compound & space group & system & method & remark & result \\
\hline
BaPtGa$_{3}$ & I4mm, #107 & - & ML-r2SCAN & - & energy of formation -0.7 eV per atom \\
cubic LaPt$_{2}$(110)/cubic LuNiSb(110) interface & - & - & ML-r2SCAN+rVV10 & this method failed a lab check & work of separation 2.6 J/m² \\
film of LuSi on GaAs(110) & - & - & ML-r2SCAN with HSE06 band edges & this method failed a lab check & electron barrier 0.5 eV \\
melt-quenched amorphous In$_{37}$Ge$_{4}$Sb$_{59}$ & - & - & ML-r2SCAN+rVV10 & a learned potential made the glass & Young's modulus 39 GPa \\
melt-quenched amorphous Hf$_{0.49}$Si$_{0.26}$Al$_{0.25}$O$_{0.957}$N$_{0.612}$ & - & - & ML-r2SCAN+rVV10 & a learned potential made the glass & density 6.8 g/cm³ \\
In$_{0.4375}$Al$_{0.375}$Ga$_{0.1875}$As/Al$_{0.75}$Ga$_{0.25}$As$_{0.75}$Sb$_{0.25}$ heterojunction (substrate: InP(110)) & - & - & ML-HSE06 + spin-orbit coupling & this method failed a lab check & hole barrier from the first layer into the second -0.2 eV \\
Cd$_{3}$Sc$_{2}$Hf$_{3}$O$_{12}$ & P3$_{2}$, #145 & O vacancy defect & an ML model of the study of a defect (r2SCAN, against HSE06's band edges) & further charges may be stable & defect's formation energy in mid-gap, under the growth that favours it 0.5 eV \\
β-Ga2O3/β-Al0.5In0.5GaO3 on β-In0.25Ga1.75O3(010) & - & - & an ML model of a dielectric-dependent hybrid + spin-orbit coupling & this method failed a lab check & electron barrier from the first layer into the second 0.0 eV \\